Machine-learning estimates, not calculations

compound	space group	system	method	remark	result
h-BN	P63/mmc	complex of Zn in place of one B atom and a B vacancy	ML-HSE06	shallow levels aren't counted	charge transition level (-2/-3) below the conduction band minimum 0.87 eV
monoclinic HfO$_2$	-	complex of a substitutional iodine impurity at the oxygen site and vanadium at an interstitial site	ML-predicted HSE06 hybrid DFT	shallow levels aren't counted	(0/1−) CTL below the CBM 0.56 eV
wurtzite GaN	-	N_i interstitial beside phosphorus substituting for gallium	estimated HSE06	shallow levels aren't counted	transition level below conduction band (+3/+2) 2.92 eV